Crystal, Space group, Case, Functional, Remark, Result
BiInO3, No. 161, -, ML-r²SCANh, -, static k value 29.9
Ag3NSeO3, R3c, Ca on Ag's site, ML-r²SCAN with HSE06 band edges, further charges may be stable, E(0/+) - E_VBM 1.75 eV
amorphous 38.9Al2O3–34.7ZnO–26.4SnO2 (mol%), -, -, ML-r2SCAN meta-GGA, a learned potential made the glass, static dielectric constant ε0 10.9
Al0.25In0.75As–In0.1875Al0.8125As0.5625Sb0.4375 heterointerface (substrate: InP(001)), -, -, ML-HSE06 + spin-orbit coupling, this method failed a lab check, CBO (In0.1875Al0.8125As0.5625Sb0.4375 − In0.75Al0.25As) 0.80 eV